Pt dissolved in W at 550 K / ML-r²SCAN / Gibbs free energy of grain boundary segregation: -1.75 eV
a-(ZrO2)0.408(Nb2O5)0.178(HfO2)0.318(Al2O3)0.096 / ML-r²SCAN (remark: a learned potential made the glass) / low-frequency dielectric constant: 19.9